Estimates from a network trained on simulations for materials that may not exist (not simulated directly):

- amorphous Te-Se-Ge-Sb (25 at.% Se, 12 at.% Ge and 6 at.% Sb, balance Te): ML-r2SCAN with HSE06's shift (remark: a learned potential made the glass; this method failed a lab check) predicted Tauc optical gap 0.8 eV
- amorphous hafnium yttrium lanthanum aluminum oxide (Hf₀.₄₄Y₀.₄₃La₀.₁Al₀.₀₃O₁.₇₂): ML-r2SCAN with HSE06's shift (remark: a learned potential made the glass; this method failed a lab check) predicted Tauc optical gap 5.5 eV
- amorphous Si57B43 oxynitride with 22% N: ML-r2SCAN with HSE06's shift (remark: a learned potential made the glass; this method failed a lab check) predicted Tauc optical gap 5.7 eV
- amorphous boron silicon aluminum oxide (B₀.₅₂Si₀.₂₆Al₀.₂₂O₁.₆₃): ML-r2SCAN with HSE06's shift (remark: a learned potential made the glass; this method failed a lab check) predicted Tauc optical gap 7.4 eV
- amorphous Se-Ge-As (19 at.% Ge and 18 at.% As, balance Se): ML-r2SCAN with HSE06's shift (remark: a learned potential made the glass; this method failed a lab check) predicted Tauc optical gap 1.7 eV
- amorphous Mo69Si19Lu12 oxide: ML-r2SCAN with HSE06's shift (remark: a learned potential made the glass; this method failed a lab check) predicted Tauc optical gap 4.1 eV
- amorphous Sc78Mg22 oxide: ML-r2SCAN with HSE06's shift (remark: a learned potential made the glass; this method failed a lab check) predicted Tauc optical gap 5.4 eV
- amorphous Sb15Te60Se25: ML-r2SCAN with HSE06's shift (remark: a learned potential made the glass; this method failed a lab check) predicted Tauc optical gap 0.6 eV
- amorphous Sb29Ge20Se42Te9: ML-r2SCAN with HSE06's shift (remark: a learned potential made the glass; this method failed a lab check) predicted Tauc optical gap 0.8 eV
- amorphous (Y₀.₅₁Sc₀.₄₉)₂O₃: ML-r2SCAN with HSE06's shift (remark: a learned potential made the glass; this method failed a lab check) predicted Tauc optical gap 5.4 eV
- amorphous Hf44Zr30Ba26 oxide: ML-r2SCAN with HSE06's shift (remark: a learned potential made the glass; this method failed a lab check) predicted Tauc optical gap 5.4 eV
- amorphous Te-Si-Ge (31 at.% Si and 6 at.% Ge, balance Te): ML-r2SCAN with HSE06's shift (remark: a learned potential made the glass; this method failed a lab check) predicted Tauc optical gap 1.1 eV
- amorphous Se-Al (15 at.% Al, balance Se): ML-r2SCAN with HSE06's shift (remark: a learned potential made the glass; this method failed a lab check) predicted Tauc optical gap 1.4 eV
- amorphous aluminum silicon titanium oxide (Al₀.₇₁Si₀.₁₇Ti₀.₁₂O₁.₆₄₅): ML-r2SCAN with HSE06's shift (remark: a learned potential made the glass; this method failed a lab check) predicted Tauc optical gap 4.4 eV
- amorphous Si-Ba-O (cation ratio Si:Ba = 84:16): ML-r2SCAN with HSE06's shift (remark: a learned potential made the glass; this method failed a lab check) predicted Tauc optical gap 6.5 eV
- amorphous Hf71S29 oxide: ML-r2SCAN with HSE06's shift (remark: a learned potential made the glass; this method failed a lab check) predicted Tauc optical gap 5.6 eV
- amorphous Se-S-Sb (42 at.% S and 13 at.% Sb, balance Se): ML-r2SCAN with HSE06's shift (remark: a learned potential made the glass; this method failed a lab check) predicted Tauc optical gap 1.5 eV
- amorphous (Zr₀.₆₆Si₀.₃₄)O₂: ML-r2SCAN with HSE06's shift (remark: a learned potential made the glass; this method failed a lab check) predicted Tauc optical gap 5.4 eV
- amorphous Si₂₄B₇.₉Ti₅.₆O₄₅N₁₇.₅: ML-r2SCAN with HSE06's shift (remark: a learned potential made the glass; this method failed a lab check) predicted Tauc optical gap 3.8 eV
- amorphous Zn39Sr25La22Al14 oxide: ML-r2SCAN with HSE06's shift (remark: a learned potential made the glass; this method failed a lab check) predicted Tauc optical gap 3.8 eV
- amorphous Ir40Al35W25 oxide: ML-r2SCAN with HSE06's shift (remark: a learned potential made the glass; this method failed a lab check) predicted Tauc optical gap 3.9 eV
- amorphous Ge-Te-S-P (26 at.% Te, 11 at.% S and 10 at.% P, balance Ge): ML-r2SCAN with HSE06's shift (remark: a learned potential made the glass; this method failed a lab check) predicted Tauc optical gap 0.3 eV
- amorphous boron aluminum germanium phosphorus oxide (B₀.₆₅Al₀.₂₂Ge₀.₀₉P₀.₀₄O₁.₅₈₅): ML-r2SCAN with HSE06's shift (remark: a learned potential made the glass; this method failed a lab check) predicted Tauc optical gap 6.3 eV
- amorphous B45Fe30Sc25 oxide: ML-r2SCAN with HSE06's shift (remark: a learned potential made the glass; this method failed a lab check) predicted Tauc optical gap 4.4 eV